Surrogate-model predictions

crystal, space group, system, functional, remark, result
2H-MoS2, P63/mmc, aluminum-boron pair (Al_Mo–B_Mo), estimated HSE06, -, binding energy of the complex for Al_Mo′′ + B_Mo′ -> (Al_Mo–B_Mo)′′′ (energy cost of separating the pair) -0.04 eV
diamond-cubic Ge, Fd-3m, gallium-nitrogen pair (Ga_Ge–N_i), ML-estimated HSE06, shallow levels aren't counted, (1-/0) defect level above the top of the valence band 0.7 eV
4H-SiC, P63mc, "vanadium (V, which isn't a vacancy) on Si's site next to interstitial Cl", surrogate HSE06, shallow levels aren't counted, (0/1+) defect level below the bottom of the conduction band 1.69 eV
hexagonal La2O3, P-3m1, Al on La's site next to S on O's site, ML-predicted HSE06, -, binding energy of the complex for Al_La^× + S_O^× -> (Al_La–S_O)^× (energy cost of separating the pair) 1.01 eV